{"formula": "Sr2MgAg2Pd2Au3", "sg": "Amm2", "xc": "ML-r²SCAN", "imaginary part of the interband dielectric function at 0.5 eV": 62}
{"formula": "CaCoAgP", "sg": "Pbcm", "xc": "ML-r²SCAN", "mean imaginary dielectric constant ε₂ due to interband transitions at wavelengths of 800 to 2500 nm": 27.1}
{"formula": "CaCo2Cu2O4Se2", "sg": "I4/mmm", "xc": "ML-r2SCAN+rVV10", "binding energy per atom relative to free atoms (SOC included) [eV atom⁻¹]": 4.46}
{"formula": "La2Au3Al5", "sg": "P4/mmm", "xc": "ML-r²SCAN", "mean imaginary dielectric constant ε₂ due to interband transitions at wavelengths of 800 to 2500 nm": 31.6}
{"formula": "BaCd2TiO5", "sg": "Immm", "xc": "ML-r²SCAN", "index of refraction (n)": 2.23}
{"formula": "LaMg3Bi3", "sg": "R-3", "case": "La vacancy, in the growth that favours it most", "xc": "ML-r2SCAN+rVV10 with HSE06 band edges", "remark": "further charges may be stable", "formation energy in the -1 charge state with the Fermi level at the valence band maximum [eV]": 2.19}
{"formula": "Chevrel phase LiMo6S8", "xc": "ML-r²SCAN", "free-carrier plasma energy without interband screening [eV]": 1.69}
{"formula": "Mn2TaSi", "sg": "Fm-3m", "xc": "ML-r²SCAN", "reflectance at 450 nm [%]": 56.3}
{"formula": "La2ZnN", "sg": "Cmcm", "xc": "ML-r²SCAN", "cell volume per atom [Å3/atom]": 22.5}
{"formula": "AmOI", "sg": "P4/nmm", "case": "evaluated at temperature T = 300 K", "xc": "ML-r2SCAN+rVV10", "Wigner coherence term as a percentage of total κL": 1.2}
{"formula": "Rb2NaInH6", "sg": "Fm-3m", "xc": "ML-r²SCAN", "cohesive energy [eV atom⁻¹]": 2.14}
{"formula": "La(001) on top of wolframite-structured MgWO4(−111)", "xc": "ML-r2SCAN+rVV10", "interface spacing [Å]": 1.27}
{"formula": "PbLa2F8", "sg": "C2/m", "xc": "ML-r2SCAN shifted to the HSE06 gap+SOC", "predicted absorption edge offset above Eg [eV]": 0.111}
{"formula": "Mg3P2S2O14", "sg": "Fmm2", "xc": "ML-r²SCAN", "electron Fröhlich parameter αe": 2.46}
{"formula": "C24H40Bi2Si2", "sg": "P-1", "xc": "ML-r2SCAN+rVV10 shifted to the HSE06 gap", "direct absorption coefficient at 589 nm [per μm]": 0.0}
{"formula": "Y4ZrPd", "sg": "I-42d", "xc": "ML-r²SCAN", "cell volume per atom [Å3/atom]": 28.0}